Neural-network predictions (not simulated directly):

compound; symmetry; theory; elastic constant (C44) [GPa]
AlCo₃Gd₅Nb₃; No. 156; ML-r2SCAN meta-GGA; 31.1